Machine-learning estimates, not calculations

Calculations on a complex of Ag occupying one Hf site and C at a site normally held by Hf at nearest-neighbour separation in HfZrO4 (space group Pc) (an ordered alloy) with ML-HSE06 (remark: shallow levels aren't counted) yield an energy of the -2/-3 transition below the conduction band bottom of 3.69 eV.